Neural-network predictions for real and hypothetical materials (not calculations).

[ML-r2SCAN meta-GGA] BaGeOs4Se6O23 (space group C2/c, no. 15), neutral vacant O site, oxygen-rich environment: ΔE_f = 2.4 eV
[ML-r2SCAN meta-GGA] Mn3WO6 (space group R-3, no. 148), neutral vacant O site, oxygen-rich environment: ΔE_f = 4.9 eV
[ML-r²SCAN+U] CoFeRhO4 (space group P4_122, no. 91), neutral vacant O site, oxygen-rich environment: ΔE_f = 3.7 eV
[ML-r2SCAN meta-GGA] TeO3 (space group Pbcn, no. 60), neutral vacant Te site, tellurium-rich environment: ΔE_f = 10.2 eV
[ML-r2SCAN meta-GGA] Sr3Al22N24 (space group P-3m1, no. 164), neutral vacant N site, nitrogen-rich environment: ΔE_f = 4.4 eV
[ML-r2SCAN meta-GGA] ordered Ca0.25Ba0.75S (space group Pmn2_1, no. 31), neutral vacant S site, sulfur-rich environment: ΔE_f = 5.0 eV
[ML-r2SCAN meta-GGA] CaBeSi2S6 (space group P4/nbm, no. 125), neutral vacant S site, sulfur-rich environment: ΔE_f = 2.5 eV
[ML-r2SCAN meta-GGA] YRhCa2 (space group Cmcm), neutral Y vacancy, Y-rich: ΔE_f = 2.2 eV
[ML-r2SCAN meta-GGA] W2Ni3Ir4 (space group C2/m), neutral Ir vacancy, Ir-rich: ΔE_f = 2.3 eV
[ML-r²SCAN+U] Zn2InMoO5 (space group R3m), neutral O vacancy, O-rich: ΔE_f = 4.3 eV
[ML-r2SCAN meta-GGA] Fe2AlB2 MAB phase, neutral vacant Al site, aluminum-rich environment: ΔE_f = 2.4 eV
[ML-r2SCAN meta-GGA] BaLaNi4Si2 (space group P-6m2), neutral Ni vacancy, Ni-rich: ΔE_f = 0.9 eV
[ML-r²SCAN+rVV10] MgBeSe2 (space group R3m, no. 160), neutral vacant Be site, beryllium-rich environment: ΔE_f = 3.7 eV
[ML-r2SCAN meta-GGA] CsIn3Pb (space group Cmcm, no. 63), neutral vacant Cs site, cesium-rich environment: ΔE_f = 1.9 eV
[ML-r2SCAN meta-GGA] Sr9Ca4Hf5CdO24 (space group C2/m, no. 12), neutral vacant O site, oxygen-rich environment: ΔE_f = 5.5 eV
[ML-r2SCAN meta-GGA] Sn2BiTe (space group I41/amd), neutral Sn vacancy, Sn-rich: ΔE_f = 0.3 eV